Estimates, from a fitted model

Columns: ML-estimated melting point T_m [K]; ML-estimated Debye temperature [K]; ML-estimated average volume per atom [Å³]
InWAu₂ = 1340 182 17.25
FeLu₂Se₄ = 1707 212 25.1
TeBr₂ (tellurium dibromide) = 495 125 33.8
Ru₀.₂₅S₁.₉₂I₀.₇₅ = 589 161 28.2
KSrF₃ = 1372 336 18.83
Ba₇Zn₅F₂₄ = 1199 310 14.91
AlAs₄H₃O₁₃ = 871 435 11.41
Y₂Ca = 1224 225 36.7